Values estimated by a neural network for real and hypothetical materials

| formula | symmetry | system | theory | remark | result |
|---|---|---|---|---|---|
| Ca6Sn9SeS14 | P1 | - | ML-r2SCAN+rVV10 | - | estimated energy band gap 0.9 eV |
| HgSmAlSiO6 | R-3m | - | ML-r²SCAN | - | r2SCAN-calculated ε_inf 4.6 |
| Sc2Sb contact on InGaP2 (110) | - | - | ML-r²SCAN | - | interface energy -0.9 J m-2 |
| Cu-Zn compound Cu6Zn | R-3 | - | ML-r²SCAN | - | incompressibility 154 GPa |
| ZnAl2Te4 | I-4 | Li on Zn's site, in the growth that favours it most | ML-r2SCAN+rVV10 with HSE06 band edges | further charges may be stable | defect formation energy with EF halfway between the VBM and CBM -0.1 eV |
| InAlP (In content 81.25%)/In0.375Al0.625As0.5Sb0.5 heterostructure on a (001) InP substrate | - | - | ML-HSE06 + spin-orbit coupling | this method failed a lab check | conduction band step from In0.8125Al0.1875P to In0.375Al0.625As0.5Sb0.5 0.4 eV |
| magnesium oxide (MgO) | - | C replacing O (CO) | ML-r2SCAN with HSE06 band edges | further charges may be stable | (+1/0) thermodynamic transition level above the valence band edge 2.3 eV |
| Ni(001) on LaInO3(001) (orthorhombic perovskite structure) | - | - | ML-r2SCAN+rVV10 with HSE06 band edges | - | barrier height ΦBn 1.5 eV |
| amorphous Ge49O47Y4 oxynitride with 30% N | - | - | ML-r²SCAN | a learned potential made the glass | per-atom formation energy -2.0 eV per atom |
| monolayer PbI2 on Ag(100) | - | - | ML-r2SCAN+rVV10 | - | unrelaxed W_sep 0.4 J m-2 |
| Mo3B2 (100) [P4/mbm]/K2PtS2 (001) [Immm] interface | - | - | ML-r2SCAN+rVV10 | this method failed a lab check | separation work 1.1 J m-2 |
| a-TeO2–TiO2–ZnO (79 mol% TeO2, 15 mol% TiO2, 6 mol% ZnO) | - | - | ML-r2SCAN+rVV10 | a learned potential made the glass | mass density 5.3 g/cc |